Machine-learning estimates, not calculations

Formula	Theory	Remark	Work of separation [J/m²]
cubic PbTe(110) covered by tetragonal CuMnAs(100)	ML-predicted r2SCAN+rVV10	this method failed a lab check: work of separation	1
hexagonal WN(0001) covered by fcc Al(111)	ML-predicted r2SCAN+rVV10	-	5.3
Pm-3m LaMg(100) on P-3m1 CaZn2P2(0001)	ML-predicted r2SCAN+rVV10	this method failed a lab check: work of separation	1.9
cubic HfC(100) covered by WC-type MoP(101̄1)	ML-predicted r2SCAN+rVV10	-	2.6
orthorhombic NiSi(111) covered by rock-salt PaN(111)	ML-predicted r2SCAN+rVV10	-	4.3
I4/mmm Y2BiO2(001) on Cmc21 Bi2GeO5(110)	ML-predicted r2SCAN+rVV10	this method failed a lab check: work of separation	2.5
tetragonal Ba₂Nb₅O₉(001) covered by trigonal Ag₂F(101̄0)	ML-predicted r2SCAN+rVV10	-	2
I4/mmm Ca2ZnN2(001) on F-43m InP(100)	ML-predicted r2SCAN+rVV10	-	1.2
P63/mmc Ti2GaC(0001) on Fm-3m TaN(100)	ML-predicted r2SCAN+rVV10	-	3.8
fcc Ag(111) covered by tetragonal NbPd₃(112)	ML-predicted r2SCAN+rVV10	-	3.1
Fm-3m ThN(100) on Fm-3m TaC(100)	ML-predicted r2SCAN+rVV10	-	2.1
Ni(111) on CaTiO3(001) (orthorhombic perovskite structure)	ML-predicted r2SCAN+rVV10	this method failed a lab check: a work of adhesion's change between two substrates	1.3
P-4m2 AlInP2(112) [zincblende (110)] on Pnma NaMgF3(010)	ML-predicted r2SCAN+rVV10	-	0.5
Pm-3m NbRh3(100) on Pm-3m ZrRu(110)	ML-predicted r2SCAN+rVV10	-	4.5
Pt(111) deposited on Mo-terminated SrMoO₃(001)	ML-predicted r2SCAN+rVV10	this method has passed no lab check, and failed one on pairs that react	2.4
tetragonal CuGaS₂(110) covered by marcasite-type CuSe₂(010)	ML-predicted r2SCAN+rVV10	this method failed a lab check: work of separation	1